Estimated by a model fitted to DFT

ML-estimated r2SCAN+rVV10 run on rhombohedral Ni₃C(101̄4)/orthorhombic Nb₂B₃(010) junction finished: interfacial work of separation = 5.35 J m-2
ML-estimated r2SCAN+rVV10 run on cubic LaPb₃(110)/tetragonal FePd(001) junction finished: interfacial work of separation = 2.23 J m-2
ML-estimated r2SCAN+rVV10 run on rhombohedral NiCl₂(0001)/monoclinic Ga₂O₃(100) junction finished: interfacial work of separation = 0.3 J m-2
ML-estimated r2SCAN+rVV10 run on hcp Lu(101̄1)/cubic RhSi(100) junction finished: interfacial work of separation = 3.64 J m-2